Neural-network predictions for known or invented materials

ML-r2SCAN run on hexagonal Zr2RuSn3 (P6_3/mmc) finished: resistivity times mean free path = 29.9 ×10⁻¹⁶ Ω m²
ML-r2SCAN run on monoclinic Zr2W3Si4 (P2_1/c) finished: resistivity times mean free path = 17.5 ×10⁻¹⁶ Ω m²